Formula & Functional & Remark & Unrelaxed W_ad [J/m^2] \\
\hline
Ni3Pt on amorphous HfO2 with 4.5 O/nm² between them & ML-DFT-r2SCAN & a learned potential made the glass & 2.51 \\
crystalline Mo3ZrN4 on amorphous Al2O3 with 7 O/nm² between them & ML-DFT-r2SCAN & a learned potential made the glass & 3.12 \\
Tc3Ta/ZrO2 stack, with 7 interfacial O atoms per nm² & ML-DFT-r2SCAN & a learned potential made the glass & 2.94 \\
crystalline LaZr/Al2O3 stack, with 4.5 interfacial O atoms per nm² & ML-DFT-r2SCAN & a learned potential made the glass & 3.02 \\
WZr/ZrO2 stack & ML-DFT-r2SCAN & a learned potential made the glass & 3.81 \\
W3Cd/SiO2 stack & ML-DFT-r2SCAN & a learned potential made the glass & 0.66 \\
Y3Bi/Al2O3 stack & ML-DFT-r2SCAN & a learned potential made the glass & 2.80 \\
W3Ti/HfSiO4 stack & ML-DFT-r2SCAN & a learned potential made the glass & 2.27 \\
crystalline TaWN2/Al2O3 stack & ML-DFT-r2SCAN & a learned potential made the glass & 1.18 \\
NiSb on amorphous Al2O3 with 4.5 O/nm² between them & ML-DFT-r2SCAN & a learned potential made the glass & 1.61 \\
crystalline CuNb/HfSiO4 stack & ML-DFT-r2SCAN & a learned potential made the glass & 2.01 \\
crystalline TaV/Al2O3 stack, with 2 interfacial O atoms per nm² & ML-DFT-r2SCAN & a learned potential made the glass & 3.01 \\
Rh3Mo on amorphous ZrO2 & ML-DFT-r2SCAN & a learned potential made the glass & 2.00 \\
largely disordered PdRu/HfO2 stack & ML-DFT-r2SCAN & a learned potential made the glass & 1.56 \\
largely disordered NiSr/HfO2 stack & ML-DFT-r2SCAN & a learned potential made the glass & 2.91 \\
AlMo/Al2O3 stack & ML-DFT-r2SCAN & a learned potential made the glass & 1.61 \\